Estimates from a network trained on simulations for real and hypothetical materials (not calculations).

We ran ML-r²SCAN on non-crystalline Si0.61Ta0.32La0.07O1.57N0.37 (remark: a learned potential made the glass) and found that its energy of formation is -2.56 eV atom⁻¹. We ran ML-r2SCAN+D3 on non-crystalline Ga41Se34Si25 (remark: a learned potential made the glass) and found that its estimated band gap E_g excluding band-tail states is 1.76 eV. We ran ML-r2SCAN+rVV10 with HSE06 band edges on AuSn (10-10) (P63/mmc) on a BaS (100) (Fm-3m) substrate, fit 2 (remark: this method failed a lab check) and found that its electron barrier height is 1.00 eV. When the (0 0 1) surface of tetragonal Hf-Ru-Ir compound HfRuIr2 (space group No. 123) is calculated with ML-RPBE, the DFT-RPBE OH adsorption energy is -0.80 eV. When the Tm2O3 (110) (Ia-3)/ZnRh2O4 (100) (Fd-3m) interface is calculated with ML-r2SCAN+rVV10 with HSE06 band edges (remark: 4f levels left out), the valence band offset (Tm2O3 relative to ZnRh2O4) is -1.07 eV. We ran ML-r2SCAN with HSE06 band edges on a Ti vacancy in monoclinic Ti3SnO8 (titanium tin oxide) (space group No. 3) (growth conditions most conducive to defect formation) (remark: further charges may be stable) and found that its formation energy with the Fermi level at midgap is 5.51 eV. We ran ML-r2SCAN+U on rhombohedral Mn2FeRuO6 (manganese iron ruthenium oxide) (space group No. 146) and found that its estimated band gap is 0.30 eV. When C on O's site in Y3O4Br (space group Cmcm) is calculated with ML-r2SCAN with HSE06 band edges (remark: further charges may be stable), the transition level ε(0/-1) measured from the VBM is 3.46 eV. When cubic BGa7P8 (space group No. 216) is calculated with ML-r²SCAN, the orientation-averaged linear expansion coefficient α(300 K) is 5.1 ×10⁻⁶ K⁻¹. We ran ML-r²SCAN on the (1 0 0) surface of cubic AlP4S8 (space group No. 216) and found that its electron work function is 5.44 eV. When monoclinic C12H12N2O2 (space group No. 14) is calculated with ML-r2SCAN+rVV10, the estimated band gap is 2.97 eV. We ran ML-HSE on LaScMgSiO6 (space group P21) and found that its estimated band gap is 6.12 eV. We ran ML-HSE on CaPo (space group Fm-3m) and found that its estimated band gap is 2.01 eV. We ran ML-HSE on Al7BN8 (space group P3m1) and found that its electronic part of the relative permittivity (ε_el) is 4.22. When non-crystalline Si0.75Zr0.14Ta0.11O1.57N0.32 is calculated with ML-r²SCAN (remark: a learned potential made the glass), the static k value is 7.02. When hexagonal Sr-Al compound SrAl5 (space group No. 191) is calculated with ML-r²SCAN, the plasma frequency is 6.39 eV.